Estimated by a model fitted to DFT

| Formula | Functional | Remark | W_sep [J m⁻²] |
|---|---|---|---|
| WN(10-10)/K2S3(010) interface | surrogate r2SCAN+rVV10 | this method failed a lab check: work of separation | 0.62 |
| NiAl(110)/VC(110) stack | surrogate r2SCAN+rVV10 | this method has passed no lab check, and failed one on pairs that react | 3.82 |
| Te(10-10)/TiS2(0001) interface | surrogate r2SCAN+rVV10 | - | 0.32 |
| Fm-3m Au(110) on P42/mnm RuIn3(101) | surrogate r2SCAN+rVV10 | this method failed a lab check: work of separation | 2.62 |
| Cu15Si4(110)/Pd(110) interface | surrogate r2SCAN+rVV10 | - | 4.15 |
| P4/mbm Hf3Ge2(100) on P3221 SiO2(10-10) | surrogate r2SCAN+rVV10 | this method failed a lab check: work of separation | 3.02 |
| Li2O(111)/ZnTe(111)B interface | surrogate r2SCAN+rVV10 | - | 0.46 |
| Pnma Sb2S3(101) on Pnnm PtO2(100) | surrogate r2SCAN+rVV10 | - | 1.22 |